Surrogate-model predictions

Crystal & Symmetry & System & Functional & Binding energy (positive if they attract) (La_Zn(+1) + W_In(+1) → La_Zn–W_In(+2)) [eV] \\
\hline
InGaZnO4 & P2/m & La on Zn's site next to W on In's site, an ordered alloy & ML-HSE06 & -0.15 \\